Mn4In8Ba5O21 (space group #15) by ML-r2SCAN+U => valence-band density-of-states effective mass 9.6 m₀
W4Mg3SrRa8O24 (space group #2) by ML-r2SCAN => valence-band density-of-states effective mass 7.4 m₀
AlNaP2O7 (space group #14) by ML-r2SCAN => valence-band density-of-states effective mass 6.0 m₀
SnCu2ZnTa2Te5 (space group #121) by ML-HSE06 + SOC => valence-band density-of-states effective mass 1.08 m₀
K3BSb2 (space group Ibam) by ML-r2SCAN+rVV10 => valence-band density-of-states effective mass 1.97 m₀
Mg2GeS4 (space group #227) by ML-r2SCAN+rVV10 => valence-band density-of-states effective mass 3.60 m₀
Bi3K2CsO6 (space group #9) by ML-r2SCAN => valence-band density-of-states effective mass 4.6 m₀
Sr4AgTa3O12 (space group P21/c) by ML-r2SCAN => valence-band density-of-states effective mass 5.6 m₀
PaPb3Li2S6 (space group #12) by ML-r2SCAN => valence-band density-of-states effective mass 16.9 m₀
LiYTe3O8 (space group P3m1) by ML-r2SCAN+U => valence-band density-of-states effective mass 6.5 m₀
RhLiSe2 (space group #164) by ML-r2SCAN => valence-band density-of-states effective mass 4.7 m₀
FrSbI6 (space group C2/c) by ML-r2SCAN+rVV10 => valence-band density-of-states effective mass 3.35 m₀
C7H4GaN3O2Se2 (space group #2) by ML-r2SCAN+rVV10 => valence-band density-of-states effective mass 5.2 m₀
WRbSbO6 (space group #46) by ML-r2SCAN => valence-band density-of-states effective mass 6.1 m₀
VPb15S48 (space group #1) by ML-r2SCAN+rVV10 => valence-band density-of-states effective mass 3.77 m₀
ZrBa2H2Cl10 (space group #15) by ML-r2SCAN+rVV10 => valence-band density-of-states effective mass 8.7 m₀
Zr3Ti3Ni4Sb8Pt4 (space group C2/c) by ML-r2SCAN => valence-band density-of-states effective mass 2.59 m₀
PbRb2O2 (space group #14) by ML-r2SCAN+rVV10 => valence-band density-of-states effective mass 3.13 m₀
Ga3CsSe5 (space group #14) by ML-r2SCAN+rVV10 => valence-band density-of-states effective mass 2.98 m₀
C20H14Cl2O2 (space group #2) by ML-r2SCAN+rVV10 => valence-band density-of-states effective mass 7.1 m₀
In2BeTe3S (space group #1) by ML-r2SCAN+rVV10 => valence-band density-of-states effective mass 0.95 m₀
UCa4K2Ge4O16 (space group #2) by ML-r2SCAN => valence-band density-of-states effective mass 8.6 m₀
K2PbSrF8 (space group #119) by ML-r2SCAN => valence-band density-of-states effective mass 14.9 m₀
AlCuCl5 (space group #15) by ML-r2SCAN+U+rVV10 => valence-band density-of-states effective mass 8.4 m₀